Q: What does ML-r²SCAN give for Y3Rh7In2 in #166?
A: The permittivity at 633 nm (ε2) is 25.4.

Q: What does ML-r²SCAN give for Sc3Ti4BiP3 in #164?
A: The permittivity at 633 nm (ε2) is 16.4.